Ca4PbS5 in #139; ML-r2SCAN with spin–orbit coupling; r2SCAN gap with the coupling 1.1 eV